Properties predicted by machine learning for possibly hypothetical materials (not first-principles results)

When Fe2Fr3O5Rb [P321] is calculated with ML-r2SCAN+U, the E_f is -1.62 eV per atom.

We ran ML-r2SCAN+rVV10 on amorphous In42Zn36Ge22 oxide (remark: a learned potential made the glass) and found that its energy of formation ΔEf is -1.71 eV per atom.

When Ag9Ca2Sn [R-3m] is calculated with ML-HSE06, the estimated band-gap energy is 0.00 eV.

When the In2Mg5Si2(101) surface [Cmce] is calculated with ML-r²SCAN, the work function φ is 3.91 eV.

We ran ML-r2SCAN with HSE06's shift on amorphous Hf46Pb32Si22 oxide (remark: a learned potential made the glass; this method failed a lab check) and found that its estimated Tauc gap is 3.94 eV.

When a dilute Al solute in Cr [Im-3m] is calculated with ML-r²SCAN, the dissolution energy from the elemental solute is -0.40 eV.

We ran ML-r2SCAN+rVV10 on LiCoO2(10-14) on Ti3AlC2(0001) (remark: this method failed a lab check) and found that its work per unit area to separate the interface into two free surfaces is 4.07 J/m².

When RbTbSe2(11-20) on Ge(100) is calculated with ML-r2SCAN+rVV10 (remark: this method failed a lab check), the work per unit area to separate the interface into two free surfaces is 0.85 J/m².